ML-r²SCAN gives SrCu2S2O6Cl2 (space group P21) a glass limit of κ_lat of 0.829 W/(m·K).
ML-r²SCAN gives PtRu2Mo2MnTi2 (space group P4mm) (remark: probably metallic, and in good metals electrons carry most of the heat) a glass limit of κ_lat of 1.07 W/(m·K).
ML-r2SCAN+rVV10 predicts that Ca3SiO (space group Pm-3m) has a glass limit of κ_lat of 1.23 W/(m·K).
ML-r²SCAN gives Tl15La5P3NO40 (space group P21/c) a glass limit of κ_lat of 0.758 W/(m·K).